Zn$_{5}$Se$_{4}$S [No. 160], point defect F$_\text{S}$ | ML-HSE (remark: further charges may be stable) | transition level above valence band (+1/0): 2.1 eV
BaZnSbTe4 [C2] | ML-r²SCAN | mean lattice thermal conductivity with one isotope of each element at 300 K by the Boltzmann equation in r2SCAN: 0.5 W/(m K)
amorphous Ge$_{9}$As | ML-r2SCAN with HSE06's shift (remark: a learned potential made the glass; this method failed a lab check) | estimated Tauc gap: 0.5 eV
nickel selenide (NiSe$_{4}$) [No. 139] | ML-r2SCAN+rVV10 | estimated band gap: 0.0 eV